ML-r²SCAN predicts that the (31-1) surface of Zr2V2C3 in C2/m has an OH adsorption energy (r2SCAN) of -2.03 eV.
ML-r²SCAN gives the (1 0 3) HfNi$_{2}$Ge$_{2}$ surface in I4/mmm an OH adsorption energy (r2SCAN) of -1.15 eV.
ML-RPBE predicts that the (1 1 2) W$_{7}$GeSi$_{4}$ surface in P4/nmm has an OH adsorption energy (RPBE) of -1.03 eV.
ML-r²SCAN gives the (110) surface of Hf2NiP in C2/m a H$_{2}$O adsorption energy (r2SCAN) of -1.11 eV.
ML-r²SCAN gives the (110) surface of ZrPt5P in Cmme a ΔE_O* (r2SCAN) of 0.01 eV.
ML-r²SCAN gives the (0 1 0) InP$_{2}$O$_{2}$N$_{3}$ surface in Cm a CH$_{3}$ adsorption energy (r2SCAN) of -0.20 eV.
ML-RPBE predicts that the (311) surface of Ti6Ir5Cu in Cmmm has a RPBE adsorption energy of Cl of -1.97 eV.
ML-RPBE predicts that the (201) surface of CoFeGe4 in P4/nbm has a RPBE adsorption energy of H of 0.05 eV.
ML-r²SCAN gives the (0 1 0) La$_{3}$Ga$_{5}$ZrO$_{14}$ surface in Pbcm a ΔE_O* (r2SCAN) of 2.07 eV.
ML-RPBE predicts that the (0 1 1) Pu$_{2}$BeSi$_{3}$ surface in Fmmm has a RPBE adsorption energy of H of -0.46 eV.
ML-RPBE gives the (211) surface of TaIn4 in Im-3m a RPBE adsorption energy of N of -0.93 eV.
ML-RPBE gives the (1 1 3) LiPd$_{9}$Au$_{2}$ surface in P4/mmm a RPBE adsorption energy of H of -0.48 eV.
ML-r²SCAN gives the ($\bar{2}$ 1 1) AlNbMoO$_{7}$ surface in P1 a ΔE_H* (r2SCAN) of -0.91 eV.
ML-r²SCAN predicts that the (10$\bar{1}$0) Y$_{3}$Ga surface in P6$_{3}$/mmc has a ΔE_H* (r2SCAN) of -1.12 eV.
ML-r²SCAN predicts that the (2 1 1) HfZn$_{5}$Cu$_{4}$Au$_{2}$ surface in Imm2 has a ΔE_H* (r2SCAN) of -0.58 eV.
an ML model of the study of adsorption in HSE06 (starting from r²SCAN+rVV10's structures) predicts that the (1 0 1) PrNiAs$_{2}$ surface in P4/nmm has a S adsorption energy (HSE06) of -1.66 eV.
ML-RPBE gives the (0 0 1) FeNi$_{5}$ surface in P2/m a RPBE adsorption energy of H of -0.36 eV.
ML-RPBE gives the (1 0 3) Cu$_{5}$AuZn$_{4}$ surface in P4/mmm a RPBE adsorption energy of H of 0.00 eV.
an ML model of the study of adsorption in HSE06 (starting from r²SCAN's structures) gives the (1 0 0) Pb$_{2}$W$_{3}$Se$_{8}$ surface in Cmcm an E$_{ads}$ of OH (HSE06) of 1.19 eV.
an ML model of the study of adsorption in HSE06 (starting from r²SCAN's structures) gives the (1 1 1) Si$_{6}$Ni$_{13}$Rh$_{13}$ surface in Pm$\bar{3}$m a C adsorption energy (HSE06) of 2.00 eV.
ML-RPBE predicts that the (1 1 1) Ca$_{5}$Ti$_{4}$O$_{13}$ surface in Cmc2$_{1}$ has a RPBE adsorption energy of O of 2.16 eV.
ML-RPBE predicts that the (1 1 3) Ca$_{3}$ScPd$_{4}$ surface in Pmmm has a RPBE adsorption energy of H of -0.43 eV.
an ML model of the study of adsorption in HSE06 (starting from r²SCAN+rVV10's structures) gives the (1 0 1) EuNi$_{2}$N$_{2}$ surface in P4/nmm an O adsorption energy (HSE06) of 0.13 eV.
an ML model of the study of adsorption in HSE06+D4 (starting from r²SCAN's structures) predicts that the (10-10) surface of ZrTcSi in P-62m has an adsorption energy of hydrogen from HSE06 with the D4 dispersion correction of -1.37 eV.